Machine-learning estimates for known or invented materials (not simulated directly)

compound; space group; case; method; remark; result
Fr3Cs3As4H18; P-3m1; -; ML-r2SCAN+rVV10; -; predicted band gap 2.75 eV
Y3Al5O12(110)/Nd2O2Te(103) heterostructure; -; -; ML-r2SCAN+rVV10 with HSE06 band edges; 4f levels left out; ΔEv (film relative to the substrate) -3.16 eV
Mo with Ca in solid solution (450 K); -; -; ML-r²SCAN; -; GB segregation free energy -1.51 eV
In0.6875Al0.3125P–In0.8125Ga0.1875As0.5P0.5 heterointerface, (001) orientation, at the in-plane lattice constant of InP; -; -; ML-HSE06 with spin–orbit coupling; this method failed a lab check; ΔEv (first layer relative to the second layer) -0.30 eV
Co(0001) coating on Sr-terminated SrZrO3(010); -; -; ML-r2SCAN+rVV10 with HSE06 band edges; -; n-type Schottky barrier height 1.76 eV
(10-10)-oriented Fe3Ge3B10 surface; No. 187; -; ML-r²SCAN; -; E_surf 1.49 J/m^2
SmRu3B2 (samarium ruthenium boride); No. 191; -; ML-r²SCAN; -; ρ(300 K) 36.0 μΩ·cm
crystalline V3Ir on amorphous Al2O3; -; -; ML-r²SCAN; a learned potential made the glass; work per unit area to separate the interface without relaxation 3.03 J/m^2
CrAlO3 (chromium aluminum oxide); No. 12; aluminum–chromium anti-site defect pair, charge: 0; ML-r²SCAN; -; energy cost of swapping two nearby atoms 0.77 eV
SrZnNi(AsO4)2; P-1; -; ML-r2SCAN+U; without LO-TO splitting; highest Γ-point phonon frequency 884 1/cm
C3H4N4Na2O7; No. 15; -; ML-HSE06; -; static dielectric constant κ 5.06
AgGeIn2; No. 63; -; ML-PBEsol with spin–orbit coupling; -; ρ(300 K) 23.8 μΩ·cm
glassy GeSbS (atomic ratio Ge:Sb:S = 40:27:33); -; -; ML-r2SCAN+rVV10; a learned potential made the glass; ΔEf -0.04 eV atom⁻¹
amorphous Ta82Zr18 oxide; -; -; ML-r2SCAN+rVV10; a learned potential made the glass; density 7.26 g/cc
glassy SiAsSbTe (atomic ratio Si:As:Sb:Te = 10:35:17:38); -; -; ML-r2SCAN+D3; a learned potential made the glass; formation energy E_f 0.06 eV atom⁻¹
In0.375Ga0.625As0.8125Sb0.1875–InP heterointerface, (001) orientation, at the in-plane lattice constant of In0.375Ga0.625As; -; -; ML-HSE06 with spin–orbit coupling; this method failed a lab check; ΔEv (first layer relative to the second layer) 0.69 eV
Sr2AlTiSi2O9F; No. 1; -; ML-HSE06; -; electronic contribution to the dielectric constant 3.03
glassy GeAsTeS (atomic ratio Ge:As:Te:S = 20:38:37:5); -; -; ML-r2SCAN+D3; a learned potential made the glass; predicted band gap (tail states excluded) 1.10 eV
Zr13Ru2 intermetallic; No. 2; (131)-oriented surface; ML-PBEsol; -; E_surf 1.79 J/m^2
Sc6As2TeSe3; C2/m; -; ML-PBEsol; -; shear modulus 51 GPa
SrZr0.5Ti0.5O3/BaZrO3 on BaSn0.5Ti0.5O3(001); -; -; an ML model of a dielectric-dependent hybrid with spin–orbit coupling; this method failed a lab check; ΔEv (first layer relative to the second layer) 0.20 eV
TaTe4(110) deposited on rhombohedral Ga2O3(10-11); -; -; ML-r2SCAN+rVV10; this method failed a lab check; work of separation per unit area 0.48 J/m^2
ZrIr3 on diamond(001); -; -; ML-r²SCAN; -; interface energy 4.08 J/m^2
Zr2Ga2Se3S; No. 5; -; ML-r²SCAN; -; static dielectric constant κ 33.1